According to ML-r²SCAN+rVV10, I4/mmm WSi₂(101)/P3₁21 GeO₂(10-10) (remark: this method failed a lab check) has a work of separation of 2.49 J/m².

According to ML-r²SCAN+rVV10, I4₁/amd Sn(110)/Pm-3m HoMg(110) (remark: this method failed a lab check) has a work of separation of 2.22 J/m².

At the ML-r²SCAN+rVV10 level, F-43m BN(110)/P4₂/mnm ZnSb₂O₆(100) (remark: this method failed a lab check) shows a work of separation of 1.66 J/m².

At the ML-r²SCAN+rVV10 level, Fm-3m Ag(100) on Pm-3m LaZn(110) (remark: this method failed a lab check) shows a work of separation of 2.03 J/m².

According to ML-r²SCAN+rVV10, P42/mnm GeO2(110) on Pnma HfSi(001) (remark: this method failed a lab check) has a work of separation of 1.99 J/m².

According to ML-r²SCAN+rVV10, Cmcm YBO3(100) on Pnma SrGd2O4(001) (remark: this method failed a lab check) has a work of separation of 1.57 J/m².

According to ML-r²SCAN+rVV10, P4/nmm Ta₂Se(001)/Cmc2₁ Zn₂PN₃(100) (remark: this method failed a lab check) has a work of separation of 0.50 J/m².

At the ML-r²SCAN+rVV10 level, Fm-3m InTe(100)/I-42d CuInS₂(110) (remark: this method failed a lab check) shows a work of separation of 0.53 J/m².

According to ML-r²SCAN+rVV10, Fm-3m YN(100)/Fm-3m CaS(100) (remark: this method failed a lab check) has a work of separation of 0.61 J/m².

At the ML-r²SCAN+rVV10 level, Pnma CoB(110) on P4/nmm LaOCl(001) (remark: this method failed a lab check) shows a work of separation of 0.55 J/m².

According to ML-r²SCAN+rVV10, P-3m1 HfS₂(0001)/P-3m1 Ba₅Ta₄O₁₅(0001) (remark: this method failed a lab check) has a work of separation of 0.33 J/m².

At the ML-r²SCAN+rVV10 level, Pm-3m ScAl₃(110)/Pbam PbZrO₃(001) (remark: this method failed a lab check) shows a work of separation of 1.79 J/m².

At the ML-r²SCAN+rVV10 level, I4/mcm CoSn2(110) on Pm-3m BaSnO3(100) (remark: this method failed a lab check) shows a work of separation of 1.43 J/m².

At the ML-r²SCAN+rVV10 level, Pm-3m VRh₃(110)/Pnma ZrGe(001) (remark: this method failed a lab check) shows a work of separation of 4.11 J/m².

According to ML-r²SCAN+rVV10, R-3c MgCO₃(10-14)/F-43m ZnSe(110) (remark: this method failed a lab check) has a work of separation of 0.33 J/m².

According to ML-r²SCAN+rVV10, Fm-3m YN(100)/Fm-3m KCl(100) (remark: this method failed a lab check) has a work of separation of 0.38 J/m².

According to ML-r²SCAN+rVV10, I4₁/a NbO₂(100)/Fm-3m K₂S(110) (remark: this method failed a lab check) has a work of separation of 0.89 J/m².

According to ML-r²SCAN+rVV10, P2/c InNbO₄(010)/Pnma InSbS₃(001) (remark: this method failed a lab check) has a work of separation of 0.44 J/m².

According to ML-r²SCAN+rVV10, I4/mmm NbPd₃(001)/P-3m1 AgScSe₂(10-10) (remark: this method failed a lab check) has a work of separation of 2.30 J/m².

At the ML-r²SCAN+rVV10 level, P6₃/mmc Er(10-11)/Pm-3m TiRe(110) (remark: this method failed a lab check) shows a work of separation of 3.59 J/m².

At the ML-r²SCAN+rVV10 level, P6₃/mmc TaS₂(0001)/Pnma NiSi(001), coincidence cell 4 (remark: this method failed a lab check) shows a work of separation of 1.35 J/m².

According to ML-r²SCAN+rVV10, P4/mbm Mo3B2(100) on P41212 SiO2(001), fit 2 (remark: this method failed a lab check) has a work of separation of 2.53 J/m².

According to ML-r²SCAN+rVV10, Fm-3m CaF₂(111)/Pm-3m BaSnO₃(100) (remark: this method failed a lab check) has a work of separation of 0.75 J/m².

At the ML-r²SCAN+rVV10 level, Pmmn CuTe(001)/Fm-3m ZrO₂(111) (remark: this method failed a lab check) shows a work of separation of 0.34 J/m².

At the ML-r²SCAN+rVV10 level, P4/nmm SrTiN₂(001)/Pbca PdS₂(001) (remark: this method failed a lab check) shows a work of separation of 0.68 J/m².

According to ML-r²SCAN+rVV10, Fm-3m Pt(111)/R-3c LaAlO₃(11-20) (remark: this method failed a lab check) has a work of separation of 1.41 J/m².

According to ML-r²SCAN+rVV10, Fm-3m Co(110)/R-3m Sb₂Te₃(0001), coincidence cell 2 (remark: this method failed a lab check) has a work of separation of 1.87 J/m².

According to ML-r²SCAN+rVV10, Pm-3m VIr3(110) on Fd-3m Si(111) (remark: this method failed a lab check) has a work of separation of 4.68 J/m².

At the ML-r²SCAN+rVV10 level, R-3m Bi(01-12) on Fm-3m ErAs(100) (remark: this method failed a lab check) shows a work of separation of 0.60 J/m².

At the ML-r²SCAN+rVV10 level, P6₃/mmc Ti₂GaN(0001)/Cmcm ScGe(010) (remark: this method failed a lab check) shows a work of separation of 3.09 J/m².

At the ML-r²SCAN+rVV10 level, P6/mmm NbB₂(10-11)/P6₃mc ZnS(10-10) (remark: this method failed a lab check) shows a work of separation of 1.00 J/m².

According to ML-r²SCAN+rVV10, Im-3m Ta(111)/R-3m CsICl₂(0001), coincidence cell 2 (remark: this method failed a lab check) has a work of separation of 2.60 J/m².